Estimated by a model fitted to DFT

Calculations on a Ti₄O₅ (100) [I4/m]/Mo (110) [Im-3m] junction with ML-predicted r2SCAN+rVV10 yield an interfacial work of separation of 3.46 J/m2.
Calculations on a ThN (100) [Fm-3m]/NdSF (001) [P4/nmm] junction with ML-predicted r2SCAN+rVV10 (remark: this method failed a lab check: work of separation) yield an interfacial work of separation of 1.55 J/m2.